Values estimated by a neural network for materials that may not exist.

* Sc5Nb15Sn3Sb in R-3m: ML-r²SCAN+rVV10 heat of formation -0.17 eV/atom
* single-layer InSe in contact with IrO₂ (110): ML-r²SCAN+rVV10 with HSE06 band edges (remark: this method failed a lab check) barrier height Φ_Bn 0.96 eV
* triclinic Al₃NiSb₄O₁₆ in P-1, No. 2: ML-r²SCAN+U bulk modulus B 213 GPa
* triclinic Te₃SeO₈ in P-1, No. 2: ML-r²SCAN and r²SCAN+rVV10 high-frequency dielectric constant 4.60
* TiNi on GaN(000-1): ML-r2SCAN meta-GGA γ_int -0.59 J/m2
* orthorhombic CrZnBa₂N₄ in Pmn2₁, No. 31, (001) surface, from the bulk band edges: ML-HSE06 hybrid DFT valence band maximum below the vacuum level 2.55 eV
* Ni in Fm-3m, dilute Pd solute: ML-r2SCAN meta-GGA solution energy relative to the elemental solute 0.34 eV
* cubic Al₂₀V₂Sc in Fd-3m, No. 227: ML-r2SCAN meta-GGA ω_p 2.62 eV